Estimates, from a fitted model

# ML-estimated bandgap [electron volts]; ML-estimated Debye θ [kelvins]; ML-estimated modulus of compression [GPa]; ML-estimated hardness H [GPa]
ScAg(WO4)2 = 3.26, 332, 130, 5.8
CsEuSnS4 = 1.71, 172, 23.8, 1.78
Sr7Ni2P6 = 0.64, 284, 51, 3.90
Rb0.85Cs0.15H = 4.53, 177, 10.4, 0.84
ErGa3S6 = 2.82, 286, 53, 3.94
LiY3GeS6.65O0.35 = 2.85, 332, 71, 4.88
Rb4P3S12O3 = 3.21, 192, 12.8, 1.18
Mg2.7Zn0.3P2 = 1.94, 449, 62, 4.36
Rb2PdCl4 [P4/mmm] = 1.96, 162, 13.5, 0.74
Ir2TeS4 = 0.90, 289, 107, 6.0
BaAg2S4Si = 2.40, 223, 49.6, 1.98
Cu0.2Li1.8S = 3.42, 518, 45.5, 2.55
ZnGeP1.96Pd0.04 = 1.92, 427, 80, 10.8
KHgBr3 = 3.10, 126, 17.2, 0.339
Sr2H3BrO6 = 4.73, 326, 45.7, 2.27
ScHSe = 1.61, 443, 89, 5.2
GeHgRb2Se4 = 2.20, 146, 19.7, 0.97
Tb3Sc2S7 = 1.93, 318, 87, 3.69
Ga0.9Y0.1N = 3.19, 562, 178, 14.8
BaY3AgS6 = 2.30, 277, 65, 3.30
Ag2HgGeSe4 = 0.95, 163, 47.0, 1.21
Gd2TiCuO6 = 1.95, 416, 155, 9.5
KNaSnF5.7Cl0.3 = 5.99, 264, 26.9, 1.10
V5O4 = 0.06, 565, 187, 10.5
CdRh2Se4 = 0.97, 220, 96, 3.17
KCdAsS3 [C2/c] = 2.49, 199, 22.4, 1.06
LiVCoO4 = 2.14, 520, 100, 6.1
Lu0.74Nd0.26VO4 = 3.60, 399, 133, 6.9
In3NaTe5 = 1.39, 140, 19.9, 1.35
Ba3Ag2(GeS4)2 = 2.72, 238, 43.7, 2.19
BaCeP2 = 0.79, 255, 57, 3.79
Cs11Tl6Br14.5Cl14.5 = 2.38, 111, 11.5, 0.52